Neural-network predictions for materials that may not exist (not calculations):

## amorphous SiO2-B2O3-P2O5-Al2O3 (25 mol% B2O3, 5.4 mol% P2O5 and 4.7 mol% Al2O3, balance SiO2)
ML-r²SCAN+rVV10 results
remark: a learned potential made the glass
formation energy E_f: -2.77 eV/atom

## amorphous Mo70Si11Y10Zr9
ML-r2SCAN results
remark: a learned potential made the glass
formation energy E_f: 0.11 eV/atom

## amorphous Co84B6Ti10
ML-r2SCAN results
remark: a learned potential made the glass
formation energy E_f: 0.02 eV/atom

## amorphous SiO2-La2O3-HfO2 (26.1 mol% HfO2 and 24.2 mol% La2O3, balance SiO2)
ML-r²SCAN+rVV10 results
remark: a learned potential made the glass
formation energy E_f: -3.49 eV/atom

## amorphous Te70Co16Hf10B4
ML-r2SCAN results
remark: a learned potential made the glass
formation energy E_f: -0.18 eV/atom

## amorphous S60Sc28Se12
ML-r²SCAN+rVV10 results
remark: a learned potential made the glass
formation energy E_f: -1.31 eV/atom

## amorphous WO3-Al2O3-TeO2 (22.7 mol% Al2O3 and 19.6 mol% TeO2, balance WO3)
ML-r²SCAN+rVV10 results
remark: a learned potential made the glass
formation energy E_f: -2.36 eV/atom

## amorphous Ta58Ti23Al19
ML-r2SCAN results
remark: a learned potential made the glass
formation energy E_f: 0.01 eV/atom

## amorphous Al2O3-GeO2-SiO2 (38.2 mol% GeO2 and 9.2 mol% SiO2, balance Al2O3)
ML-r²SCAN+rVV10 results
remark: a learned potential made the glass
formation energy E_f: -2.77 eV/atom

## amorphous Zr0.8Si0.2O2
ML-r²SCAN+rVV10 results
remark: a learned potential made the glass
formation energy E_f: -3.51 eV/atom

## amorphous Se68Hf17Sb15
ML-r²SCAN+rVV10 results
remark: a learned potential made the glass
formation energy E_f: -0.73 eV/atom

## amorphous Sn76In17Al7 oxide
ML-r²SCAN+rVV10 results
remark: a learned potential made the glass
formation energy E_f: -1.83 eV/atom

## amorphous La2O3-TiO2-Al2O3-CaO (33.1 mol% TiO2, 15.7 mol% Al2O3 and 9.4 mol% CaO, balance La2O3)
ML-r²SCAN+rVV10 results
remark: a learned potential made the glass
formation energy E_f: -3.57 eV/atom

## amorphous C40Si32B28 at 2.308 g/cm³
ML-r²SCAN+rVV10 results
remark: a learned potential made the glass
formation energy E_f: 0.31 eV/atom

## amorphous Nb2O5-TiO2 (31.9 mol% TiO2, balance Nb2O5)
ML-r²SCAN+rVV10 results
remark: a learned potential made the glass
formation energy E_f: -2.92 eV/atom

## amorphous Ca49Ti28Zr23
ML-r2SCAN results
remark: a learned potential made the glass
formation energy E_f: 0.24 eV/atom

## amorphous Y41Zr33Ta26 oxide
ML-r²SCAN+rVV10 results
remark: a learned potential made the glass
formation energy E_f: -3.59 eV/atom

## amorphous Ge0.12C0.52N0.07H0.29 (density 2.228 g/cm³)
ML-r²SCAN+rVV10 results
remark: a learned potential made the glass
formation energy E_f: 0.18 eV/atom

## amorphous ZrO2/In2O3-doped SnO2 (11.6 mol% ZrO2 and 5.8 mol% In2O3)
ML-r²SCAN+rVV10 results
remark: a learned potential made the glass
formation energy E_f: -1.95 eV/atom

## amorphous Zn83Ga12In5 oxide
ML-r²SCAN+rVV10 results
remark: a learned potential made the glass
formation energy E_f: -1.61 eV/atom

## amorphous Si0.39C0.16H0.45 (density 2.136 g/cm³)
ML-r²SCAN+rVV10 results
remark: a learned potential made the glass
formation energy E_f: 0.10 eV/atom

## amorphous Zr75C20Bi5 oxide
ML-r²SCAN+rVV10 results
remark: a learned potential made the glass
formation energy E_f: -3.30 eV/atom

## amorphous Fe50B46Zr4
ML-r2SCAN results
remark: a learned potential made the glass
formation energy E_f: -0.07 eV/atom

## amorphous Ge53Te27Hf12S8
ML-r²SCAN+rVV10 results
remark: a learned potential made the glass
formation energy E_f: -0.16 eV/atom

## amorphous Si41Ti35La24
ML-r²SCAN+rVV10 results
remark: a learned potential made the glass
formation energy E_f: -0.51 eV/atom

## amorphous Ir76B17Fe7
ML-r2SCAN results
remark: a learned potential made the glass
formation energy E_f: 0.00 eV/atom

## amorphous Si68Ni32 oxynitride with 34% N
ML-r²SCAN+rVV10 results
remark: a learned potential made the glass
formation energy E_f: -1.98 eV/atom

## amorphous N41Mg30Co18C11 (density 2.865 g/cm³)
ML-r²SCAN+rVV10 results
remark: a learned potential made the glass
formation energy E_f: -0.37 eV/atom

## amorphous La77Ba18Hf5 oxide
ML-r²SCAN+rVV10 results
remark: a learned potential made the glass
formation energy E_f: -3.55 eV/atom

## amorphous Te62Zn13Sb13As12
ML-r²SCAN+rVV10 results
remark: a learned potential made the glass
formation energy E_f: -0.04 eV/atom

## amorphous Si86Cu14 oxide
ML-r²SCAN+rVV10 results
remark: a learned potential made the glass
formation energy E_f: -2.81 eV/atom

## amorphous Cu93Nb7 oxide
ML-r²SCAN+rVV10 results
remark: a learned potential made the glass
formation energy E_f: -1.26 eV/atom